monolayer GaSe on TiN(100)
functional: ML-r²SCAN+rVV10 with HSE06 band edges
remark: this method failed a lab check
electron injection barrier: 0.26 eV

zirconium silicon sulfide–1L tin selenide interface
functional: ML-r²SCAN+rVV10 with HSE06 band edges
remark: this method failed a lab check
electron injection barrier: 1.33 eV

monolayer SnS2 on Td-WTe2
functional: ML-r²SCAN+rVV10 with HSE06 band edges
remark: this method failed a lab check
electron injection barrier: 0.26 eV

tin(101)–1L palladium disulfide interface
functional: ML-r²SCAN+rVV10 with HSE06 band edges
remark: this method failed a lab check
electron injection barrier: 0.49 eV

chromium(110)–1L indium monoselenide interface
functional: ML-r²SCAN+rVV10 with HSE06 band edges
remark: this method failed a lab check
electron injection barrier: 0.93 eV

monolayer PtS2 on Ru(10-11)
functional: ML-r²SCAN+rVV10 with HSE06 band edges
remark: this method failed a lab check
electron injection barrier: 1.42 eV

ruthenium(0001)–1L tin diselenide interface
functional: ML-r²SCAN+rVV10 with HSE06 band edges
remark: this method failed a lab check
electron injection barrier: 0.31 eV

tin(101)–1L WSi2N4 interface
functional: ML-r²SCAN+rVV10 with HSE06 band edges
remark: this method failed a lab check
electron injection barrier: 1.09 eV

bismuth(01-12)–1L gallium(II) sulfide interface
functional: ML-r²SCAN+rVV10 with HSE06 band edges
remark: this method failed a lab check
electron injection barrier: 0.62 eV

titanium ditelluride–1L α-In2Se3 (tetrahedral indium down) interface
functional: ML-r²SCAN+rVV10 with HSE06 band edges
remark: this method failed a lab check
electron injection barrier: 1.00 eV

bismuth(01-12)–1L molybdenum disulfide interface
functional: ML-r²SCAN+rVV10 with HSE06 band edges
remark: this method failed a lab check
electron injection barrier: 0.35 eV

niobium(110)–1L gallium selenide interface
functional: ML-r²SCAN+rVV10 with HSE06 band edges
remark: this method failed a lab check
electron injection barrier: 1.47 eV

chromium(110)–1L bismuth telluride interface
functional: ML-r²SCAN+rVV10 with HSE06 band edges
remark: this method failed a lab check
electron injection barrier: -0.68 eV

iridium(100)–1L MoSSe (S side down) interface
functional: ML-r²SCAN+rVV10 with HSE06 band edges
remark: this method failed a lab check
electron injection barrier: 0.75 eV

indium(101)–1L hafnium diselenide interface
functional: ML-r²SCAN+rVV10 with HSE06 band edges
remark: this method failed a lab check
electron injection barrier: 0.18 eV

niobium carbide (100)–1L tin disulfide interface
functional: ML-r²SCAN+rVV10 with HSE06 band edges
remark: this method failed a lab check
electron injection barrier: 0.14 eV